BGd7I12 (space group P1) / ML-r2SCAN+rVV10 shifted to the HSE06 gap / predicted absorption onset energy minus bandgap 0.08 eV
Bi3In4P4S7Sr (space group P3) / ML-r2SCAN+rVV10 shifted to the HSE06 gap / predicted absorption onset energy minus bandgap 0.42 eV
CuH6IrNa2 (space group I-4) / ML-r2SCAN shifted to the HSE06 gap / predicted absorption onset energy minus bandgap 0.45 eV
F3In (space group Im-3) / ML-r2SCAN shifted to the HSE06 gap / predicted absorption onset energy minus bandgap 0.37 eV
Ca2N4WZn (space group Pmn21) / ML-r2SCAN shifted to the HSE06 gap / predicted absorption onset energy minus bandgap 0.23 eV
C8H18O2NiBr2 (space group Pc) / ML-r2SCAN+rVV10 shifted to the HSE06 gap / predicted absorption onset energy minus bandgap 0.11 eV
Ba2Ca3Mn3O11RbU (space group P3) / ML-r2SCAN+U shifted to the HSE06 gap / predicted absorption onset energy minus bandgap 0.26 eV
Ca2O5Se (space group C2/m) / ML-r2SCAN shifted to the HSE06 gap / predicted absorption onset energy minus bandgap 0.32 eV
CH3Cl3Te (space group P21/c) / ML-r2SCAN+rVV10 shifted to the HSE06 gap / predicted absorption onset energy minus bandgap 0.11 eV
Pb15S48V (space group P1) / ML-r2SCAN shifted to the HSE06 gap + spin-orbit coupling / predicted absorption onset energy minus bandgap 0.15 eV
LiAcMo3O8 (space group P3m1) / ML-r2SCAN+U shifted to the HSE06 gap / predicted absorption onset energy minus bandgap 0.10 eV
Ag2KLiSe2 (space group I4/mmm) / ML-r2SCAN+rVV10 shifted to the HSE06 gap / predicted absorption onset energy minus bandgap 0.09 eV
BClF4O2 (space group Cc) / ML-r2SCAN+rVV10 shifted to the HSE06 gap / predicted absorption onset energy minus bandgap 0.00 eV
C9H18Br2O3S (space group P-1) / ML-r2SCAN+rVV10 shifted to the HSE06 gap / predicted absorption onset energy minus bandgap 0.10 eV
Si3PtS8 (space group R-3m) / ML-r2SCAN+rVV10 shifted to the HSE06 gap / predicted absorption onset energy minus bandgap 0.43 eV
F4K2RbTl (space group P2/m) / ML-r2SCAN shifted to the HSE06 gap / predicted absorption onset energy minus bandgap 0.19 eV